## amorphous Ge15As78Te7
ML-r2SCAN with HSE06's shift results
remark: a learned potential made the glass; this method failed a lab check
predicted Tauc bandgap E_g: 0.73 eV

## Sc4ZnC2Bi(10-12) surface (P-6m2)
ML-r2SCAN results
meta-GGA (r2SCAN) adsorption energy for *O: -2.91 eV

## Ag15Hg2Al15O32 (R-3m), vacant Al site
ML-r2SCAN with HSE06 band edges results
remark: further charges may be stable
(0/−1) level relative to the valence band maximum: 0.83 eV

## molybdenum trioxide (100) (Pnma) covered by K2Pt(111) (Fm-3m)
ML-r2SCAN+rVV10 with HSE06 band edges results
hole barrier from the film into the substrate: 2.64 eV

## In2AsP (R3m), Hf on As's site, in the growth that favours it most
ML-r2SCAN+rVV10 with HSE06 band edges results
remark: further charges may be stable
formation energy (E_F = E_g/2): 2.87 eV

## GaAs/GaAs0.25Sb0.75 on GaAs(001)
ML-HSE06 + SOC results
remark: this method failed a lab check
hole barrier from the first layer into the second layer: -0.92 eV

## AgP15 (P-1), substitutional Ge impurity at the P site
ML-DD-RSH-CAM results
remark: further charges may be stable
(+1/0) level relative to the valence band maximum: 0.03 eV

## Sc3GaSb4 (P-43m)
ML-HSEsol results
remark: without LO-TO splitting
highest-frequency Γ mode without LO–TO splitting: 242 cm⁻¹

## amorphous Te32Ge12S31Se25
ML-r2SCAN with HSE06's shift results
remark: a learned potential made the glass; this method failed a lab check
predicted Tauc bandgap E_g: 1.05 eV

## BaPt(AsO4)2 (C2/m), (100) surface, from the bulk band edges
ML-HSE06 results
E_vac − E_VBM: 9.06 eV

## lanthanum scandate/La0.5Bi0.5LuO3, pseudomorphic on PbZr0.75Sn0.25O3(001)
an ML model of a dielectric-dependent hybrid + SOC results
remark: this method failed a lab check
hole barrier from the first layer into the second layer: -0.82 eV

## MgCd2Te3(105) surface (Imm2)
ML-r2SCAN results
E_vac − E_VBM: 5.77 eV